Predictions of a model fitted to DFT for possibly hypothetical materials

tetragonal Mo1 P1 Se5 in P4/n, no. 85 was studied in ML-r2SCAN+U+rVV10, where its largest spin moment within a sphere equals 0.83 μB.